Approximate values: calculated results with some random noise added.

With the approximate DFT-HSE06 functional, the ΔE_seg (GaN bulk → interface) for the Se-on-N substitutional defect at the interface of AlN on (0001)-oriented GaN (2.85·10¹⁴ at./cm²) works out to -0.08 eV.
Our approximate DFT-r2SCAN estimate of the segregation energy from bulk Ge for Si₀.₅Ge₀.₅ on Ge(001) with a substitutional Tl impurity (Ge or Si site) at the interface (1.55·10¹⁴ at./cm²) (remark: the alloy is an ordered stand-in) is 0.1 eV.
Method: approximate DFT-HSE06; property: association energy for neutral pair from neutral constituents (isolated defects minus complex); structure: the Sc_{Hf}–Sn_{Hf} complex in monoclinic HfO₂; value: about 0.5 eV.
The approximate DFT-HSE06 data give the association energy for neutral pair from neutral constituents (isolated defects minus complex) for the C_{Si}–Ge_{Si} complex in β-Si₃N₄ as about 0.03 eV.
If approximate r2SCAN with HSE06 band edges is used for the Ga₂AsP(001)/ScAg₄ interface (remark: this method failed its lab check), the resulting p-type barrier height is about 0.79 eV.
The approximate DFT-HSE06 association energy for neutral pair from neutral constituents (isolated defects minus complex) for the Hf_{Zr}–Ta_{Zr} complex in monoclinic ZrO₂ (P2₁/c) is 0.1 eV.
At the approximate r2SCAN+rVV10 with HSE06 band edges level, the p-type barrier height for a HoRh(100) contact on Ca₃Ti₂O₇(100) (remark: this method failed a lab check: a barrier's change between two metals on one substrate; 4f levels left out) is about 3.1 eV.
Approximate HSE06 + spin-orbit coupling valence band step from the second layer to the first layer for the Ge/In₀.₄₃₇₅Al₀.₀₆₂₅Ga₀.₅P heterojunction, coherently strained to (110)-oriented GaAs: about 1.06 eV.
